Machine-learning estimates, not calculations

* 4H-SiC (P63mc), complex of a Ge atom occupying a C site and an O_C substitution: estimated HSE06 (remark: shallow levels aren't counted) location of ε(+2/0) above the valence band edge 1.91 eV
* monoclinic ZrO2, Cu at a Zr site paired with a Cu atom occupying a Zr site: ML-estimated HSE06 (remark: shallow levels aren't counted) (-4/-5) level measured from the valence band maximum 3.62 eV
* α-quartz SiO2, complex of S occupying one O site and one C atom in an interstitial position at nearest-neighbour separation: ML-HSE06 (remark: shallow levels aren't counted) +1/0 thermodynamic level (from VBM) 3.32 eV
* m-HfO2, Al on Hf's site next to interstitial Cu: ML-predicted HSE06 (remark: shallow levels aren't counted) transition level above valence band (+2/+1) 0.81 eV
* HfZrO4 (Pc), In on Zr's site next to interstitial Cr, an ordered alloy: ML-predicted HSE06 (remark: shallow levels aren't counted) ε(+3/+2) − E_V 1.43 eV
* α-Al2O3, C_O-Te_O complex: ML-estimated HSE06 (remark: shallow levels aren't counted) thermodynamic charge transition level (0/-1) from the valence band 4.8 eV